Estimates, from a fitted model

For each compound: ML-estimated index n; ML-estimated static dielectric constant; ML-estimated Debye temperature θ_D [kelvin]; ML-estimated bulk modulus B [GPa]
H2Se (dihydrogen selenide), 1.84 4.65 166 7.9
Nb2La3S2N5, 3.23 57 388 130
ZnSe6O13, 1.95 10.8 269 34
ErRb3O3, 1.72 10.2 217 43
monoclinic rubidium potassium oxide (RbKO) [C2/m], 1.74 9.9 214 29
europium strontium niobium oxide (EuSr2NbO6), 2.02 31.5 405 130
AgNb3Se2O12, 2.20 29.2 351 69
Be2KSbO3F2, 1.65 7.9 355 41